Hf2InS4 in Cmcm, No. 63, neutral S-site vacancy, μ_S at the S-rich limit / ML-r2SCAN meta-GGA / E_f 3.62 eV
strontium zinc oxide (SrZnO2) in P3m1, No. 156, neutral O-site vacancy, μ_O at the O-rich limit / ML-r2SCAN meta-GGA / E_f 4.44 eV
Mg2Ir2Si in C2/c, neutral Ir vacancy, Ir-rich / ML-r2SCAN meta-GGA / E_f 2.38 eV
Sn4MnB2P in I4/mcm, No. 140, neutral Sn-site vacancy, μ_Sn at the Sn-rich limit / ML-r2SCAN meta-GGA / E_f 0.71 eV